Approximate values: calculated results with some random noise added.

The approximate HSE number for the E_bind for Ge_Al[+1] + Va_O[+2] -> (Ge_Al-Va_O)[+3] (positive = bound) of a vacant oxygen site complexed with a germanium atom occupying an aluminum lattice site in alpha-Al2O3 (remark: Ge_Al–v_O can rearrange into a lower defect) is -0.7 eV.
We report the approximate HSE E_bind for neutral pair from neutral constituents (positive = bound) for an indium atom occupying a zinc lattice site complexed with a gallium atom occupying a zinc lattice site in ZnO as about -0.80 eV.
For the Ga-on-Ge defect in atomic layer 4 (site 7, next to 3 Ge and 1 Si atoms) of the Si0.5Ge0.5/amorphous Ti0.50(Si,Ge)0.50 junction, wide sample 7, approximate HSE06 + spin-orbit coupling gives the change in n-type Schottky barrier height as 0.3 eV.
Within approximate r²SCAN, the energy of partitioning from In0.5Ga0.5As into In0.5Al0.5As for interfacial As-site Te in the In0.5Al0.5As/In0.5Ga0.5As(001) heterostructure (incorporated dose: 1.44x10^14 at/cm2) comes to about 0.36 eV.
We report the approximate r²SCAN+rVV10 with HSE06 band edges valence band step from Au2O3 to ZrO2 for t-ZrO2 (001) on top of Au2O3 (110) as -1.57 eV.
Our approximate r²SCAN estimate of the (0/-2) thermodynamic transition level above the valence band edge for a lanthanum atom occupying a hafnium lattice site complexed with a fluorine atom occupying an oxygen lattice site in o-HfO2 (Pca21, No. 29) is 5.01 eV.
Applied to HoNiSb (110) with a HfSi (110) overlayer (remark: this method failed a lab check: a barrier's change between two metals on one substrate; 4f levels left out), approximate r²SCAN+rVV10 with HSE06 band edges gives the barrier height Φ_Bp as 0.2 eV.
Entry for the Al (111)–single-layer α-In2Se3 (tetrahedral In down) interface: approximate r²SCAN+rVV10 rigid work of separation = 0.51 J/m².
With exchange and correlation described by approximate r²SCAN, the bulk-to-interface segregation energy ΔE_seg (Si0.5Ge0.5 bulk reference) for Na as an interstitial at the interface of Si0.5Ge0.5 on Si(110) (1.19×10¹⁴ per cm²) (remark: the alloy is an ordered stand-in) is about 0.03 eV.
The approximate r²SCAN E_bind for Al_Zr[-1] + Al_Zr[-1] -> (Al_Zr-Al_Zr)[-2] (positive = bound) for an aluminum atom occupying a zirconium lattice site complexed with an aluminum atom occupying a zirconium lattice site in HfZrO4 (Pc, No. 7, alloy with ordered site occupancy) is 0.33 eV.
For a PtSSe/MoxW1−xTe2 (x = 0.75) heterobilayer, we find the approximate r²SCAN+rVV10 with HSE06 band edges conduction band step from Mo0.75W0.25Te2 to PtSSe to be 0.35 eV.
We consider germanium diffusing interstitially in AlAs (+2 charge state), for which the approximate HSE migration barrier for 3D diffusion is 1.50 eV.
As for Sb_Ge or Sb_Si at the Si0.5Ge0.5/Si(111) interface (incorporated dose: 0.65x10^14 at/cm2) (remark: the alloy is an ordered stand-in), the bulk-to-interface segregation energy ΔE_seg (Si0.5Ge0.5 bulk reference) with approximate r²SCAN comes out at about -0.08 eV.
Checked the approximate r²SCAN+rVV10 with HSE06 band edges valence band step from GaS to SiH for a GaS/SiH heterobilayer (remark: this method failed a lab check: barrier for holes) and got 1.30 eV.
Approximate HSE06 + spin-orbit coupling | the junction between AlAs1−xPx (x = 0.9375) and InxGa1−xP (x = 0.125), coherently strained to (001)-oriented In0.125Ga0.875P | conduction band step from AlAs0.0625P0.9375 to In0.125Ga0.875P | 0.6 eV
Approximate r²SCAN+rVV10 with HSE06 band edges predicts the valence band step from Mo0.25W0.75Te2 to MoSeS for a MoxW1−xTe2 (x = 0.25)/MoSeS heterobilayer (remark: this method failed a lab check: barrier for holes) to be about -0.56 eV.
The E_bind for neutral pair from neutral constituents (positive = bound) that approximate HSE assigns to As on N's site next to F on N's site in wurtzite GaN (P63mc) is 0.60 eV.
